However they are worded, all statements below give machine-learned estimates of the named method's results, not calculations or measurements. Some random noise has been added.

Surrogate r2SCAN | an interstitial Ti atom at the junction of a-In$_{0.8}$Nb$_{0.2}$O$_{1.7}$ and Si(001) (remark: an idealized interface; a learned potential made the glass) | interfacial segregation energy (energy at the preferred interface site, taking the semiconductor interior as zero) | -1.8 eV
Estimated segregation energy per dopant atom for the Cr interstitial at the boundary between Si(001) and a film of Ta$_{2}$Si (remark: an idealized interface) (surrogate r2SCAN): about -2.5 eV.
For the N-on-Si substitution at the interface of TiAl$_{3}$ on Si(001) (remark: an idealized interface), the surrogate r2SCAN interfacial segregation energy (energy at the preferred interface site, taking the semiconductor interior as zero) is about -2.85 eV.
As for a single Al interstitial at the Ni$_{3}$Ge (Cu3Au type)/Si(001) interface (remark: an idealized interface), the segregation energy with surrogate r2SCAN comes out at about -1.8 eV.
Surrogate r2SCAN bulk-to-interface transfer energy (dopant energy at the best interface site minus that in the semiconductor) for Se on a host lattice site at the boundary between SiGe(001) and a film of NiGa (remark: an idealized interface): -1.7 eV.
The table lists the surrogate r2SCAN interface segregation energy (referenced to the dopant inside the semiconductor, negative if the best interface site attracts it) for the LaGe/Si(110) heterointerface hosting S on the Si sublattice (remark: an idealized interface) as -2.8 eV.
Estimated bulk-to-interface transfer energy (dopant energy at the best interface site minus that in the semiconductor) for Bi on the Si sublattice at the TaAl$_{3}$ (relaxed from COD 4312726)/Si(001) interface (remark: an idealized interface) (surrogate r2SCAN): -0.6 eV.
In the case of F at an interstitial site at an interface site in the Nb/Si(110) stack (remark: an idealized interface), the bulk-to-interface transfer energy (dopant energy at the best interface site minus that in the semiconductor) from surrogate r2SCAN is -1.6 eV.
In the surrogate r2SCAN description of one O atom in an interstitial position at the buried interface of Yb (fcc)-covered Si(111) (remark: an idealized interface), the segregation energy (negative when the best interface site is more stable than a site inside the semiconductor) is -2.0 eV.
At the surrogate r2SCAN level, the interfacial segregation energy (energy at the preferred interface site, taking the semiconductor interior as zero) for the Zr_i defect in the interfacial region of Yb/Si(001) (remark: an idealized interface) is -0.6 eV.
The entry for the Cr_i defect at the interface of Au on SiGe(001) (remark: an idealized interface) records the surrogate r2SCAN dopant segregation energy (positive if the dopant prefers the semiconductor interior to every interface site) as about -1.17 eV.
